C12H15O2S4Sb (space group P-1, no. 2) | ML-r2SCAN+rVV10 | electron effective mass m*: 3.8 m_0